Neural-network predictions for materials that may not exist (not simulated directly)

| formula | symmetry | functional | result |
|---|---|---|---|
| monoclinic Ni8GaSi2 | C2/m | ML-DFT (r2SCAN) | unscreened plasma frequency 4.09 eV |
| rock-salt neodymium monosulfide | - | ML-r²SCAN+rVV10 | unscreened plasma frequency 6.66 eV |
| tetragonal Ti2VAl | P4/mmm | ML-DFT (r2SCAN) | unscreened plasma frequency 2.67 eV |
| monoclinic Rh2PdP2 | Cc | ML-DFT (r2SCAN) | unscreened plasma frequency 2.46 eV |
| Lu2Hf5N8 | I4/mmm | ML-DFT (r2SCAN) | unscreened plasma frequency 4.65 eV |
| Hf10Fe3Ag5Ru8Pt6 | P2/m | ML-DFT (r2SCAN) | unscreened plasma frequency 2.75 eV |
| FeIr4Al5 | P4/mmm | ML-DFT (r2SCAN) | unscreened plasma frequency 3.80 eV |
| monoclinic MnTa6C3S6 | C2/m | ML-DFT (r2SCAN) | unscreened plasma frequency 3.37 eV |
| hexagonal Hf6FeAl2 | P-62m | ML-DFT (r2SCAN) | unscreened plasma frequency 3.36 eV |
| orthorhombic Ba2Ir3Ag | Pmm2 | ML-DFT (r2SCAN) | unscreened plasma frequency 3.11 eV |
| orthorhombic Fe48Ge15Si | Fmm2 | ML-r²SCAN, from the Fermi surface | ⟨ħω_p⟩ 3.77 eV |
| orthorhombic Ba4Pt2Ag5 | Fmmm | ML-DFT (r2SCAN) | unscreened plasma frequency 2.88 eV |
| Ca2Ni3Ga2 | R-3m | ML-DFT (r2SCAN) | unscreened plasma frequency 4.11 eV |
| monoclinic CaCu3Si6Ir2 | Pm | ML-DFT (r2SCAN) | unscreened plasma frequency 3.36 eV |
| cubic Ac6Hf3In22Cu6Rh3 | F-43m | ML-r²SCAN+rVV10 | unscreened plasma frequency 2.09 eV |
| orthorhombic Hf3TiPd8Se8 | C2221 | ML-DFT (r2SCAN) | unscreened plasma frequency 0.89 eV |